Surrogate-model predictions for materials that may not exist.

Compound; Symmetry; Theory; Remark; Result
Ca7WO7; P4/nmm, no. 129; ML-r2SCAN+U; -; bulk modulus 124 GPa
Hf4ReOs3 (310); Im-3m, no. 229; ML-r2SCAN+rVV10; -; surface energy per unit area 3.5 J/m²
PdBi2 on top of InAlP2(110); -; ML-DFT-r2SCAN; -; interfacial energy γ 0.7 J/m²
Ni65Zr23La12 amorphous alloy (at.%); -; ML-DFT-r2SCAN; a learned potential made the glass; gravimetric density 7.9 g cm⁻³